# Values estimated by a neural network for real and hypothetical materials

Formula  Symmetry  System  Theory  Remark  Result
Ac4Si3  I-43d  (100) surface  ML-r²SCAN  -  work function 2.45 eV
MgPtSn(PO4)3  R3c  -  ML-r²SCAN+U  -  formation energy -2.16 eV/atom
GaSb/In0.4375Ga0.5625As on InP(001)  -  -  ML-HSE06 + SOC  this method failed a lab check  electron barrier from the first layer into the second -0.85 eV
Ba3Ti3AgF21  Fm-3m  -  ML-r²SCAN+U  -  predicted band gap 1.72 eV
RaAu  Pnma  -  ML-r²SCAN  -  plasma frequency 2.86 eV
ScRhIn  P-62m  (10-11) surface  ML-r²SCAN+rVV10  -  surface energy 1.54 J/m2
Co alloyed with I (T = 500 K)  -  -  ML-r²SCAN  -  free energy of segregation to grain boundaries -1.28 eV
Ca4Ga(CN2)N3  P21/c  (010) surface, from the bulk band edges  ML-r²SCAN  -  ionization energy 3.19 eV
a-Lu0.6Zr0.4O1.24N0.31/4H-SiC interface  -  -  ML-r²SCAN with hybrid band edges  a learned potential made the glass; this method failed a lab check  electron barrier 0.01 eV
CaTi(BO3)2  P1  -  ML-r²SCAN  -  bulk modulus 122 GPa
ordered Sc0.5In0.5N  Pmc21  neutral N vacancy, under nitrogen-rich conditions  ML-r²SCAN  -  formation energy 2.36 eV
Sr2ZrSe2S2  I4/mmm  (310) surface, from the bulk band edges  ML-r²SCAN+rVV10  -  ionization energy 5.08 eV
AgAlSe2  I-42d  Si on the Al site, under the most favorable growth conditions for the defect  ML-r²SCAN with HSE06 band edges  further charges may be stable  formation energy with Fermi level in mid gap 0.52 eV
Ag alloyed with Y (T = 600 K)  -  -  ML-r²SCAN  -  free energy of segregation to grain boundaries -0.40 eV
La2YCu3Ge4Bi2  P4mm  -  ML-r²SCAN  without LO-TO splitting  highest zone-center phonon frequency 230 cm-1
BaGe6O13  P-1  -  ML-r²SCANh  without LO-TO splitting  highest zone-center phonon frequency 927 cm-1